- UCdK₂Te₄ in P2/m, No. 10: ML-r2SCAN+rVV10 shifted to the HSE06 gap photon energy at which the direct absorption coefficient reaches 1 μm⁻¹ 1.8 eV
- Na2La3AgSe6 in C2/m: ML-r2SCAN+rVV10 shifted to the HSE06 gap photon energy at which the direct absorption coefficient reaches 1 μm⁻¹ 3.0 eV
- Au₂LiFrCl₄ in I222, No. 23: ML-r2SCAN+rVV10 shifted to the HSE06 gap photon energy at which the direct absorption coefficient reaches 1 μm⁻¹ 4.3 eV
- CaSi(AsO4)2 in C2/m: ML-r2SCAN shifted to the HSE06 gap photon energy at which the direct absorption coefficient reaches 1 μm⁻¹ 5.9 eV
- RuPb₂O₄ in Pbam, No. 55: ML-r2SCAN shifted to the HSE06 gap photon energy at which the direct absorption coefficient reaches 1 μm⁻¹ 1.7 eV
- SZn₂O₄ in C2/c, No. 15: ML-r2SCAN shifted to the HSE06 gap photon energy at which the direct absorption coefficient reaches 1 μm⁻¹ 4.7 eV
- CuNp₃Mg₂F₁₈ in P2₁3, No. 198: ML-r2SCAN+rVV10 shifted to the HSE06 gap photon energy at which the direct absorption coefficient reaches 1 μm⁻¹ 2.9 eV
- C₁₅H₁₄O₆ in P2₁, No. 4: ML-r2SCAN+rVV10 shifted to the HSE06 gap photon energy at which the direct absorption coefficient reaches 1 μm⁻¹ 4.5 eV
- Zn₂YMgO₆F in I4̄m2, No. 119: ML-r2SCAN shifted to the HSE06 gap photon energy at which the direct absorption coefficient reaches 1 μm⁻¹ 4.3 eV
- Na₂Fr₂S₂Br₂O₅ in P3̄, No. 147: ML-r2SCAN+rVV10 shifted to the HSE06 gap photon energy at which the direct absorption coefficient reaches 1 μm⁻¹ 5.3 eV
- NiCu₂CaSr₂O₆ in P4/mmm, No. 123: ML-r2SCAN shifted to the HSE06 gap photon energy at which the direct absorption coefficient reaches 1 μm⁻¹ 2.9 eV
- NaAgZnCl4 in Imma: ML-r2SCAN shifted to the HSE06 gap photon energy at which the direct absorption coefficient reaches 1 μm⁻¹ 4.7 eV